Approximate values: calculated results with some random noise added.

What does approximate HSE06 + spin-orbit coupling give for the VBO (In0.75Ga0.25As relative to In0.6875Ga0.3125P) of the InGaAs (In content 75%)/InGaP (In content 68.75%) heterojunction, (001) orientation, at the in-plane lattice constant of InP? 0.16 eV.
For a Σ13(320) grain boundary in Rh with S in hole 1 and Si for its roomy atom and P for its tight atom, the per-defect segregation energy at the approximate r²SCAN (Ansatz, on a learned potential's structure, coarse mesh) level of theory is -1.11 eV.
Entry for the C-doped Mo Σ11(332) GB (interstitial site 1): approximate LDA (VASP, on a learned potential's structure, mesh ang: 32) per-defect segregation energy = -2.42 eV.
With the approximate r²SCAN+rVV10 with HSE06 band edges functional, the CBO (C relative to BP) for Fd-3m C(110) on F-43m BP(110) works out to 2.8 eV.
The approximate r2SCAN meta-GGA result for the Gibbs energy of GB segregation of tantalum in cobalt at 700 K is about -0.57 eV.
